# Values estimated by a neural network

1. Mo3Ru/a-HfO2 interface: ML-r²SCAN (remark: a learned potential made the glass; this method failed a lab check) WF_eff 3.93 eV